Values estimated by a neural network:

tetragonal Ga$_3$LaMg (#119) by ML-DFT-r2SCAN -> elastic modulus (E) 95 GPa
orthorhombic BaGePt$_2$ (#59) by ML-DFT-r2SCAN -> interband contribution to ε$_2$ at 0.75 eV 18